Machine-learning estimates, not calculations

| compound | system | functional | remark | transition level for +5/+3 relative to the VBM [eV] |
|---|---|---|---|---|
| monoclinic HfO2 | barium on the hafnium site beside arsenic in place of one oxygen atom | estimated HSE06 | shallow levels aren't counted | 1.3 |